Q: What does ML-r²SCAN+rVV10 with HSE06 band edges give for hexagonal Ru(0001) on top of orthorhombic KNbO3(010) (remark: this method failed a lab check)?
A: The n-type SBH is -0.12 eV.

Q: What does ML-r²SCAN+rVV10 give for a-Al2O3-Ta2O5-ZrO2 (33.3 mol% ZrO2 and 20 mol% Ta2O5, balance Al2O3) (remark: a learned potential made the glass)?
A: The Young modulus is 134 GPa.

Q: What does ML-r²SCAN+rVV10 with HSE06 band edges give for a tetragonal ThOTe(001)/BeHfN2(01-12) (R-3m) stack?
A: The valence band offset of ThOTe with respect to BeHfN2 is -0.10 eV.

Task: estimate the ML-r²SCAN result for the (100) surface of Li2Ga2ZrGeO8 [P212121].
Answer: surface energy per unit area 1.18 J/m2

Q: What does ML-r²SCAN give for the (100) surface of TlCoPaS3 [Cmcm]?
A: The work function φ is 3.95 eV.

Q: What does ML-r²SCAN+U give for Ca2ScVO6 [C2/m, no. 12]?
A: The shear modulus of elasticity is 85 GPa.

Task: estimate the ML-r²SCAN result for the (001) surface of ScPd4Al [Cmmm].
Answer: surface energy per unit area 1.57 J/m2

Q: What does ML-r²SCAN give for AlTiNbO6 [P321, no. 150]?
A: The formation energy is -3.16 eV/atom.

Task: estimate the ML-r²SCAN result for the Mo–Pd antisite pair in Mo3Pd2C [P4_132, no. 213] (charge: 0).
Answer: site-exchange energy for two neighboring atoms 1.63 eV

Q: What does ML-r²SCAN give for La3Lu2Ga3O12 garnet?
A: The B0 is 148 GPa.

Q: What does ML-HSE06+SOC give for the MgSe1−xTex (x = 0.125)–Al0.6875Ga0.3125As0.6875P0.3125 heterointerface, coherently strained to (001)-oriented GaAs (remark: this method failed a lab check)?
A: The conduction band offset of Al0.6875Ga0.3125As0.6875P0.3125 with respect to MgSe0.875Te0.125 is -0.11 eV.

Q: What does ML-r²SCAN with HSE06 band edges give for interstitial H in V3ZnRh3CO15 [Pnc2] (remark: further charges may be stable)?
A: The (−1/0) CTL above the VBM is 2.15 eV.

Q: What does ML-r²SCAN give for V2W15In2 [P-6m2]?
A: The Drude plasma energy ħΩ_p is 3.61 eV.

Q: What does ML-r²SCAN+rVV10 with HSE06 band edges give for P6/mmm TaB2(0001) on Fm-3m HfO2(111), fit 2 (remark: this method failed a lab check)?
A: The n-type SBH is 1.45 eV.

Task: estimate the ML-r²SCAN result for a (10-17) slab of Ti4B4CN [R-3m, no. 166].
Answer: surface energy per unit area 2.73 J/m2

Q: What does ML-r²SCAN give for Ta2WZn [P4/mmm, no. 123]?
A: The formation energy is -0.05 eV/atom.

Q: What does ML-r²SCAN give for Sr2Y3Te6 [C2/m, no. 12]?
A: The electrical resistivity at 300 K is 43.7 micro-ohm cm.

Task: estimate the ML-r²SCAN+rVV10 with HSE06 band edges result for rhombohedral Bi(0001) on top of monoclinic YNbO4(010) (remark: this method failed a lab check).
Answer: n-type SBH 0.96 eV

Task: estimate the ML-r²SCAN+rVV10 with HSE06 band edges result for monolayer WSSe (S side down)/Ti2CCl2 (remark: this method failed a lab check).
Answer: n-type SBH 0.72 eV

Task: estimate the ML-r²SCAN+rVV10 result for bilayer CuC2Te2O6F6 (remark: this method failed a lab check).
Answer: work of separation 0.282 J/m2

Q: What does ML-r²SCAN+U give for Ba2SrCaCoF10 [P2_12_12_1, no. 19]?
A: The effective mass of holes is 48 m0.

Task: estimate the ML-r²SCAN+rVV10 with HSE06 band edges result for monolayer ZrS2 on HfTe2 (remark: this method failed a lab check).
Answer: n-type SBH 0.26 eV

Q: What does ML-r²SCAN give for a (0001) slab of ScW2C3 [P-6m2, no. 187]?
A: The surface energy per unit area is 3.27 J/m2.

Task: estimate the ML-r²SCAN result for a neutral cobalt vacancy defect (Vac_Co) in ScCo3 [P6_3/mmc, no. 194] (in the cobalt-rich limit).
Answer: ΔEf 1.22 eV

Q: What does ML-r²SCAN give for a TiB contact to diamond(111)?
A: The specific interfacial energy is 2.98 J/m2.

Task: estimate the ML-r²SCAN+rVV10 result for a-Hf20Zr7.3Lu7.3O65.5 (remark: a learned potential made the glass).
Answer: Young modulus 141 GPa

Q: What does ML-r²SCAN+rVV10 with HSE06 band edges give for Ag(111)/wolframite-structured MgWO4(010)?
A: The n-type SBH is 0.97 eV.

Task: estimate the ML-r²SCAN result for a (110) slab of MgCu2In [Fm-3m, no. 225].
Answer: work function φ 4.24 eV

Task: estimate the ML-r²SCAN+rVV10 with HSE06 band edges result for a cubic NaI(100)/tetragonal Cu2CdSiTe4(110) stack.
Answer: valence band offset of NaI with respect to Cu2CdSiTe4 -1.52 eV

Q: What does ML-HSE give for NaScCr2O8 [I-4m2, no. 119]?
A: The estimated Eg is 3.19 eV.

Task: estimate the ML-r²SCAN result for Ca5Ac2Yb2Ag [C2, no. 5].
Answer: B0 21.1 GPa

Task: estimate the ML-r²SCAN+rVV10 result for Sr3As2O [P4/mbm, no. 127].
Answer: effective mass of holes 0.63 m0